None of the values below was calculated or measured; each is a machine-learned estimate of what the named method would yield. Some random noise has been added.

The surrogate HSE06 data give the neutral-pair binding energy (positive when the pair is more stable than its separate neutral parts) for the first-neighbour pair formed by vanadium occupying one Si site and one F atom in place of a host C atom in 3C-SiC as 1.32 eV.
The entry for Sn(100) on β-YF3-type YF3(010) with H at 13.6 atoms per nm² between them (remark: not checked against measurements) records the surrogate r2SCAN work of separation (relaxed, with the impurity staying on whichever surface gives the lower energy) as 0.2 J/m².
In the case of an interface holding N at 13.5 atoms per nm² between Pd(111) and PdCoO2(01-12) (delafossite structure) (remark: this method has passed no lab check, and failed one on pairs that react), the separation energy per unit area (after relaxation, impurity kept on the side that minimizes the energy) from surrogate r2SCAN+rVV10 is 0.4 J/m².
Evaluating the dopant segregation energy for one Cr atom in an interstitial position at the interface that Si(001) forms with amorphous Hf0.5Zr0.5O1.45N0.36 (remark: an idealized interface; a learned potential made the glass) with surrogate r2SCAN gives about -0.4 eV.
If surrogate HSE06 is used for Cu on a host lattice site next to Cd occupying one Si site in Si, the resulting pair dissociation energy (energy needed to split the neutral pair into isolated neutral defects) is 1.37 eV.
System: an extra Mn atom between lattice sites and one Ni atom in an interstitial position on neighbouring sites in Si2N2O (Cmc21) (remark: all defects neutral); functional: surrogate HSE06; pairwise binding energy: about 2.0 eV.
With the surrogate HSE06 functional, the defect-pair binding energy for the nearest-neighbour pair of an added Pd atom on top of the layer and the As_Te substitutional defect in monolayer MoTe2 (remark: all defects neutral) works out to 1.6 eV.
The short answer is that the surrogate HSE06 binding energy for the first-neighbour pair formed by Fe on the Si sublattice and the Cu interstitial in silicon (remark: all defects neutral) is about 1.5 eV.
The surrogate r2SCAN result for the bulk-to-interface segregation energy of vanadium at an interstitial site placed at the Lu-on-Si(001) interface (remark: an idealized interface) is -2.0 eV.
In the surrogate HSE06 description of a single Cl atom replacing O and one B atom in an interstitial position on neighbouring sites in rutile SnO2, the neutral-pair binding energy (positive when the pair is more stable than its separate neutral parts) is -0.74 eV.
Surrogate r2SCAN predicts the interfacial segregation energy for C at an interstitial site at the interface that Si(110) forms with NiGe (remark: an idealized interface) to be about -2.24 eV.
Estimated pair binding energy (neutral charge states, negative if unbound) for a defect pair in Si with the Ta-on-Si substitution next to Cr at an interstitial site (surrogate HSE06): about 1.4 eV.
